Surrogate-model predictions

m-HfO2, complex of a Be_Hf substitution and a Ni interstitial / ML-estimated HSE06 (remark: shallow levels aren't counted) / 0/-1 level, VBM-referenced: 2.94 eV
wurtzite AlN, vacant N site as a nearest neighbour of an extra Al atom between lattice sites / ML-predicted HSE06 (remark: shallow levels aren't counted) / 0/-1 ionization level above the VBM: 5.14 eV
YF3 (Pnma), S migration by the interstitial mechanism, orthorhombic, charge +2 / ML-HSE06 / migration barrier: 1.29 eV
silicon, nearest-neighbor pair of an extra, interstitial K atom and an extra, interstitial Cu atom / ML-HSE06 / binding energy for all-neutral constituents: 0.33 eV
zinc-blende GaAs, Mg in place of one Ga atom paired with a Ni_i interstitial / ML-HSE06 / binding energy (Fermi level at mid-gap): 0.22 eV
zinc-blende GaP, Al-on-Ga substitution next to Al on the Ga sublattice / estimated HSE06 / energy gain upon Al_Ga(0) + Al_Ga(0) → Al_Ga–Al_Ga(0): -0.01 eV
wurtzite GaN (P63mc), Ti-on-Ga substitution next to the Re_Ga substitutional defect / ML-estimated HSE06 / reaction energy gain for Re_Ga(+3) + Ti_Ga(+1) → Re_Ga–Ti_Ga(+4): -1.41 eV
diamond-cubic Ge (Fd-3m), Zn on Ge's site next to interstitial H / ML-estimated HSE06 / pair binding energy for a Fermi level at mid-gap: 1.1 eV
CuAu-type InGaAs2, vanadium interstitial defect paired with yttrium at the gallium position, ordered arrangement of the alloy atoms / ML-estimated HSE (remark: shallow levels aren't counted) / charge-state transition level (2+/+) referenced to the VBM: 0.31 eV
4H-SiC, complex of Zn substituting for Si and a Mn interstitial / ML-predicted HSE06 / reaction energy gain for Zn_Si(-1) + Mn_i(+2) → Zn_Si–Mn_i(+1): 2.94 eV
alpha-Al2O3 (R-3c), single O interstitial directly beside the Mn_i defect / estimated HSE06 / binding energy of the neutral pair: 3.23 eV
rhombohedral LaAlO3, complex of a single O vacancy and Y occupying one La site at nearest-neighbour separation / ML-HSE06 / complex binding energy for total charge 0: -0.01 eV
monoclinic ZrO2, interstitial F next to interstitial Zr / estimated HSE06 / fixed-charge binding energy (q = +3): 1.26 eV
rutile GeO2 (P42/mnm), V_Ge-V_Ge pair / estimated HSE06 (remark: shallow levels aren't counted) / ε(-4/-6) above the valence band maximum: 2.68 eV
ZnO, vanadium interstitial neighboring a K interstitial / surrogate HSE (remark: shallow levels aren't counted) / charge-state transition level (3+/4+) referenced to the VBM: 0.85 eV
HfZrO4 (Pc), B on Hf's site next to N on O's site, an ordered alloy / ML-HSE06 / binding energy with pair and constituents neutral: 2.19 eV